Predictions of a model fitted to DFT.

[ML-r²SCAN] rhombohedral Ho2SrTe4 [R-3m, no. 166] (remark: 4f levels left out): r2SCAN gap without the coupling = 1.32 eV
[ML-r²SCAN] triclinic Cu2Ga2Sb8Te17 [P-1, no. 2]: r2SCAN gap without the coupling = 0.36 eV
[ML-r²SCAN] K4Ac2ScBiO8 [P2/m]: r2SCAN gap without the coupling = 2.97 eV
[ML-r²SCAN] CsBeVZnS4 [R-3]: r2SCAN gap without the coupling = 0.68 eV
[ML-r²SCAN] monoclinic Ba2Br2O17Te7 [P2/c, no. 13]: r2SCAN gap without the coupling = 2.93 eV
[ML-r²SCAN] Cs5BiTe4O16 [C2/c]: r2SCAN gap without the coupling = 2.75 eV
[ML-r²SCAN] C9H6N2OS2 [P-1]: r2SCAN gap without the coupling = 1.97 eV
[ML-r²SCAN] trigonal Ba3Cs10O20Ra2Zn10 [P-3m1, no. 164]: r2SCAN gap without the coupling = 2.31 eV
[ML-r²SCAN] monoclinic Cl2Ga2I4Zr [C2/m, no. 12]: r2SCAN gap without the coupling = 1.54 eV
[ML-r²SCAN] BaBF5 [P21/c]: r2SCAN gap without the coupling = 8.33 eV
[ML-r²SCAN] Rb3HfNb3Ag6S14 [Ama2]: r2SCAN gap without the coupling = 2.04 eV
[ML-r²SCAN] monoclinic MgSe4Sn2 [C2, no. 5]: r2SCAN gap without the coupling = 0.74 eV
[ML-r²SCAN] monoclinic ClH16P19Rh [C2, no. 5]: r2SCAN gap without the coupling = 0.98 eV
[ML-r²SCAN] CaCr2(O2)(ClO4)2 [P21/c]: r2SCAN gap without the coupling = 2.11 eV
[ML-r²SCAN] triclinic F2Ge11H15P [P-1, no. 2]: r2SCAN gap without the coupling = 2.30 eV
[ML-r²SCAN] orthorhombic BeCdSe2 [Pna2_1, no. 33]: r2SCAN gap without the coupling = 2.38 eV
[ML-r²SCAN] monoclinic As5Ca3Ge2Hg2P3 [Cc, no. 9]: r2SCAN gap without the coupling = 0.63 eV
[ML-r²SCAN] triclinic C15H12BF4N3O [P-1, no. 2]: r2SCAN gap without the coupling = 2.06 eV
[ML-r²SCAN] monoclinic Hf2La2O7 [Cm, no. 8]: r2SCAN gap without the coupling = 4.70 eV
[ML-r²SCAN] hexagonal Cl2I4LaY [P-6m2, no. 187]: r2SCAN gap without the coupling = 2.84 eV
[ML-r²SCAN] orthorhombic BaCa3Ge2 [Pmc2_1, no. 26]: r2SCAN gap without the coupling = 0.54 eV
[ML-r²SCAN] Mo8H4N16O2 [P21/c]: r2SCAN gap without the coupling = 0.85 eV
[ML-r²SCAN] monoclinic LaRb2Te4Y [P2/m, no. 10]: r2SCAN gap without the coupling = 1.78 eV
[ML-r²SCAN] monoclinic O8Sr2Ti3 [C2/m, no. 12]: r2SCAN gap without the coupling = 3.28 eV